{"formula": "amorphous S56Sc44 oxide", "xc": "ML-r2SCAN meta-GGA", "remark": "a learned potential made the glass", "estimated Eg (with band tails) [eV]": 4.03}
{"formula": "a-SiAlYOxNy (Si:Al:Y = 71:26:3, O:N = 83:17)", "xc": "ML-r2SCAN meta-GGA", "remark": "a learned potential made the glass", "estimated Eg (with band tails) [eV]": 3.92}
{"formula": "a-Mg₀.₃₉Si₀.₃₇Sc₀.₂₄O₁.₄₉", "xc": "ML-r2SCAN meta-GGA", "remark": "a learned potential made the glass", "estimated Eg (with band tails) [eV]": 4.29}
{"formula": "a-Ga₀.₂₁Ge₀.₂₄Se₀.₅₅", "xc": "ML-r²SCAN+D3", "remark": "a learned potential made the glass", "estimated energy gap excluding band tails [eV]": 1.78}
{"formula": "amorphous As65Y20Al15 oxide", "xc": "ML-r2SCAN meta-GGA", "remark": "a learned potential made the glass", "estimated Eg (with band tails) [eV]": 3.64}
{"formula": "amorphous As39Al37Mg24 oxide", "xc": "ML-r2SCAN meta-GGA", "remark": "a learned potential made the glass", "estimated Eg (with band tails) [eV]": 3.58}
{"formula": "amorphous Si62Mg24Ta14 oxide", "xc": "ML-HSE06 hybrid DFT", "remark": "a learned potential made the glass", "estimated Eg (with band tails) [eV]": 5.17}
{"formula": "a-Ga₀.₀₈As₀.₄₂Se₀.₅", "xc": "ML-r²SCAN+D3", "remark": "a learned potential made the glass", "estimated energy gap excluding band tails [eV]": 1.57}
{"formula": "a-GaSrTiOxNy (Ga:Sr:Ti = 49:42:9, O:N = 89:11)", "xc": "ML-r2SCAN meta-GGA", "remark": "a learned potential made the glass", "estimated Eg (with band tails) [eV]": 2.94}
{"formula": "a-La₀.₃₃Mg₀.₂₇Si₀.₂₅Ti₀.₁₅O₁.₅₆₅", "xc": "ML-HSE06 hybrid DFT", "remark": "a learned potential made the glass", "estimated Eg (with band tails) [eV]": 4.91}
{"formula": "a-Sr₀.₅₁Si₀.₃₇Y₀.₁₂O₁.₄₃", "xc": "ML-r2SCAN meta-GGA", "remark": "a learned potential made the glass", "estimated Eg (with band tails) [eV]": 4.10}
{"formula": "amorphous Al47Si42Sc11 oxide", "xc": "ML-r2SCAN meta-GGA", "remark": "a learned potential made the glass", "estimated Eg (with band tails) [eV]": 4.33}
{"formula": "a-Si₀.₄₅Al₀.₄₄Sc₀.₁₁O₁.₇₂₅", "xc": "ML-r2SCAN meta-GGA", "remark": "a learned potential made the glass", "estimated Eg (with band tails) [eV]": 4.33}
{"formula": "amorphous Sb40Sr33Y27 oxide", "xc": "ML-r2SCAN meta-GGA", "remark": "a learned potential made the glass", "estimated Eg (with band tails) [eV]": 3.31}
{"formula": "amorphous Ga27Si21S52", "xc": "ML-r²SCAN+D3", "remark": "a learned potential made the glass", "estimated energy gap excluding band tails [eV]": 2.10}
{"formula": "amorphous As27Ge14Ga13S46", "xc": "ML-r²SCAN+D3", "remark": "a learned potential made the glass", "estimated energy gap excluding band tails [eV]": 1.75}
{"formula": "amorphous Se91Sc9 oxynitride with 21% N", "xc": "ML-HSE06 hybrid DFT", "remark": "a learned potential made the glass", "estimated Eg (with band tails) [eV]": 3.47}
{"formula": "a-Ge₀.₄₂Se₀.₅₈", "xc": "ML-HSE06 hybrid DFT", "remark": "a learned potential made the glass", "estimated energy gap excluding band tails [eV]": 2.04}
{"formula": "amorphous Sb16S70Te14", "xc": "ML-HSE06 hybrid DFT", "remark": "a learned potential made the glass", "estimated energy gap excluding band tails [eV]": 1.74}
{"formula": "a-Ge₀.₀₈Si₀.₁As₀.₅₅Se₀.₂₇", "xc": "ML-HSE06 hybrid DFT", "remark": "a learned potential made the glass", "estimated energy gap excluding band tails [eV]": 1.87}
{"formula": "a-Si₀.₂₉Te₀.₃₃Se₀.₃₈", "xc": "ML-r²SCAN+D3", "remark": "a learned potential made the glass", "estimated energy gap excluding band tails [eV]": 1.73}
{"formula": "a-Ge₀.₂₉Se₀.₇₁", "xc": "ML-HSE06 hybrid DFT", "remark": "a learned potential made the glass", "estimated energy gap excluding band tails [eV]": 2.35}
{"formula": "amorphous As44Sc25Ta19Al12 oxynitride with 32% N", "xc": "ML-r2SCAN meta-GGA", "remark": "a learned potential made the glass", "estimated Eg (with band tails) [eV]": 2.65}
{"formula": "a-Ga₀.₁₅Ge₀.₁Te₀.₂₅S₀.₅", "xc": "ML-r²SCAN+D3", "remark": "a learned potential made the glass", "estimated energy gap excluding band tails [eV]": 1.29}